These calculated values have been blurred a little, so none is exact.

The approximate r²SCAN+rVV10 with HSE06 band edges data give the electron barrier from MoSeS into phosphorene for phosphorene on MoSeS as 0.26 eV.
The approximate HSE functional places the metastable transition level ε(2+/+) measured down from the CBM for a Ga dopant on a Zr site neighboring a N dopant on an O site (Ga_Zr–N_O) in monoclinic ZrO₂ at about 2.9 eV.
At the approximate r²SCAN+rVV10 with HSE06 band edges level, the electron barrier from SrBiO₃ into InGaAs₂ for a film of InGaAs₂ (112) [zincblende (110)] on SrBiO₃ (010) is 0.54 eV.
Result for a Lu dopant on a Hf site neighboring a Sc dopant on a Hf site (Lu_Hf–Sc_Hf) in monoclinic HfO₂ (P2₁/c), approximate PBE0 level, binding energy ((Lu_Hf-Sc_Hf)²⁻ formed from Lu_Hf⁻ + Sc_Hf⁻, > 0 is attractive): -0.07 eV.
For the energy barrier for three-dimensional migration for S migration by the vacancy mechanism in In2O3 (Ia-3, bixbyite, on O's site, paired with a vacancy of O, charge +2), the approximate r²SCAN value is 2.3 eV.
The approximate r²SCAN prediction for the transition level ε(0/2-) measured from the VBM of N on O's site next to N on O's site in alpha-quartz GeO2 (P3121) is about 3.29 eV.
Based on approximate dielectric-dependent hybrid+SOC, the hole barrier from LaInO₃ into SrZrO₃ for LaInO₃/SrZrO₃ on a (001) PrScO₃ substrate is estimated at about 0.8 eV.
Approximate HSE | a Be dopant on a Si site neighboring a Mg dopant on a Si site (Be_Si–Mg_Si) in 4H-SiC (remark: at or just beyond a band edge in HSE06) | transition level ε(+/0) measured down from the CBM | 3.0 eV
Approximate r²SCAN | Li as an interstitial at the interface of Ge on Si(110) (1.59×10¹⁴ per cm²) | energy change on moving the impurity from bulk germanium to the interface | 0.05 eV
Estimated transition level ε(+/0) measured from the VBM for a Cl dopant on a C site neighboring a Sc dopant on a Si site (Cl_C–Sc_Si) in 4H-SiC (approximate HSE): about 2.5 eV.
Here the metastable transition level ε(3-/4-) measured from the VBM for a C dopant on an O site neighboring a Mg dopant on a Hf site (C_O–Mg_Hf) in monoclinic HfO₂ (P2₁/c) is given by approximate PBE0 as 4.60 eV.
Applied to a C dopant on an Al site neighboring a Ca dopant on an Al site (C_Al–Ca_Al) in α-Al₂O₃ (R3̄c), approximate r²SCAN gives the transition level ε(2-/3-) measured from the VBM as about 5.65 eV.
With the approximate r²SCAN functional, the grain boundary segregation energy per defect for Cu Σ5(310) GB (form II) + C_i (site 2) works out to about -1.2 eV.
At the approximate HSE level, the binding energy (neutral defects, > 0 is attractive) for a S dopant on an O site neighboring Li at an interstitial site (S_O–Liᵢ) in ZnO is -0.22 eV.
Method: approximate HSE06+SOC; property: electron barrier from Al₀.₈₇₅Ga₀.₁₂₅P into Al₀.₄₃₇₅Ga₀.₅₆₂₅P; structure: AlGaP (Al fraction 0.875)/AlGaP (Al fraction 0.4375) on a (001) Al₀.₈₇₅Ga₀.₁₂₅P substrate; value: about 0.05 eV.
Applied to a Hf dopant on a Si site neighboring a P dopant on a Si site (Hf_Si–P_Si) in β-Si₃N₄ (remark: some electrons of Hf_Si–P_Si(-5) may be the host's own; Hf_Si–P_Si(-5) may not be converged), approximate PBE0 gives the transition level ε(3-/5-) measured from the VBM as 5.59 eV.
If approximate HSE06+SOC is used for GaAsSb (Sb fraction 0.5)/In₀.₃₁₂₅Al₀.₆₈₇₅As₀.₈₁₂₅Sb₀.₁₈₇₅ on a (001) InP substrate, the resulting electron barrier from GaAs₀.₅Sb₀.₅ into In₀.₃₁₂₅Al₀.₆₈₇₅As₀.₈₁₂₅Sb₀.₁₈₇₅ is about 0.2 eV.
If approximate HSE is used for a Be dopant on an Al site neighboring a Ga dopant on an Al site (Be_Al–Ga_Al) in AlN, the resulting binding energy (neutral defects, > 0 is attractive) is -0.18 eV.
